Properties predicted by machine learning for materials that may not exist:

monoclinic CaSiO2 (P21) | ML-PBEsol+U | static relative permittivity 13
CuCr2O7·2H2O (P21/c) | ML-r2SCAN+U and HSE06 | static relative permittivity 6.5
monoclinic CaFe2Mn4O12 (C2) | ML-r2SCAN+U and HSE06 | static relative permittivity 13
orthorhombic CaRuBr6 (Pmna) | ML-r2SCAN+U and HSE06 | static relative permittivity 7
triclinic C30H22N2S6 (P-1) | ML-r²SCAN | static relative permittivity 4.4
monoclinic ZnInF5 (C2/c) | ML-r²SCAN | static relative permittivity 8
NiC4N6 (P42/mnm) | ML-r2SCAN and HSE06 | static relative permittivity 3.8
orthorhombic Mg3Li2O8 (C2221) | ML-r2SCAN+U and HSE06 | static relative permittivity 8
ZnCd2S3 (P-6) | ML-HSEsol | static relative permittivity 8
monoclinic Ba2MnO2I2 (C2/m) | ML-HSEsol | static relative permittivity 11
rhombohedral BiScO3 (R3c) | ML-r2SCANh | static relative permittivity 34
monoclinic Cs3Te2S (C2/m) | ML-r2SCAN and r2SCAN+rVV10 | static relative permittivity 7
tetragonal MgAl6SiAs8 (P-421m) | ML-r2SCANh | static relative permittivity 10
orthorhombic PClF4 (Cmcm) | ML-r2SCAN and r2SCAN+rVV10 | static relative permittivity 3.6
Cs2SnIBr3 (I4mm) | ML-r2SCAN+rVV10 | static relative permittivity 19
monoclinic FeTi6PaO16 (C2/m) | ML-r2SCAN+U, with PBEsol+U's ε∞ | static relative permittivity 93
orthorhombic CaSrMgP2 (Cmc21) | ML-r2SCAN and r2SCAN+rVV10 | static relative permittivity 14
K2SnTe3 (P-1) | ML-r2SCAN and r2SCAN+rVV10 | static relative permittivity 9
orthorhombic Ag2SiTe2Se (Cmc21) | ML-r2SCAN and r2SCAN+rVV10 | static relative permittivity 12
tetragonal RuZr2Ni4Sb4 (I-42m) | ML-r²SCAN | static relative permittivity 23
hexagonal B2(HPO3)3 (P63/m) | ML-r²SCAN | static relative permittivity 4.1
BeZn3S4 (Pmn21) | ML-r2SCAN and r2SCAN+rVV10 | static relative permittivity 8
triclinic Ba2NaCrSn2F12 (P-1) | ML-r2SCAN+U and HSE06 | static relative permittivity 12
monoclinic AcRe2O8Br (C2/m) | ML-r²SCAN | static relative permittivity 6.4
orthorhombic LiZn(SO4)F (Pnma) | ML-r²SCAN | static relative permittivity 8
orthorhombic LaFeO3 (Pnma) | ML-r²SCAN | static relative permittivity 33
orthorhombic LiGe2N3 (Cmc21) | ML-r²SCAN | static relative permittivity 9
orthorhombic NaCd2AuS4 (Cmmm) | ML-r²SCAN | static relative permittivity 21
triclinic Cu3ZnW4O16 (P1) | ML-r²SCAN | static relative permittivity 17
DyScIn2O6 (Pm) | ML-r²SCAN | static relative permittivity 21
CsAg3F6 (P1) | ML-r²SCAN | static relative permittivity 11
monoclinic CuRuMoO6 (C2/c) | ML-PBEsol+U | static relative permittivity 28